Estimated by a model fitted to DFT

[estimated r2SCAN+rVV10] C2/m Ni3Sn4(100) on Fm-3m SrS(100) (remark: this method failed a lab check: work of separation): work per unit area to separate the interface into two free surfaces = 1.26 J/m^2
[estimated r2SCAN+rVV10] Fe₂B(101) on a CaSb₂O₆(10-11) substrate (remark: this method failed a lab check: work of separation): work per unit area to separate the interface into two free surfaces = 1.83 J/m^2
[estimated r2SCAN+rVV10] CoSi₂(111) on a Nb₄O₅(201) substrate: work per unit area to separate the interface into two free surfaces = 1.98 J/m^2
[estimated r2SCAN+rVV10] Lu(0001) on a tetragonal HfO₂(001) substrate (remark: this method failed a lab check: work of separation): work per unit area to separate the interface into two free surfaces = 2.29 J/m^2
[estimated r2SCAN+rVV10] Ca(001) on a Sn-ended SrSnO₃(010) (orthorhombic perovskite type) substrate (remark: this method failed a lab check: a work of adhesion's change between two substrates): reversible work per unit area to separate the interface into two free surfaces = 3.26 J/m^2
[estimated r2SCAN+rVV10] Pnma PdGe(011) on P42/mnm SnO2(101) (remark: this method failed a lab check: work of separation): work per unit area to separate the interface into two free surfaces = 1.33 J/m^2
[estimated r2SCAN+rVV10] Ti₂GaN(0001) on a Zr₃Si(100) substrate: work per unit area to separate the interface into two free surfaces = 3.6 J/m^2
[estimated r2SCAN+rVV10] Nb₃Sn(111) on a LiGa(111) substrate: work per unit area to separate the interface into two free surfaces = 2.58 J/m^2